Surrogate-model predictions

Y replacing an Al atom next to Zn at an Al site in θ-Al2O3 [C2/m] was studied in ML-estimated HSE06 (remark: shallow levels aren't counted), where its +1/0 level below the conduction band minimum equals 6.11 eV.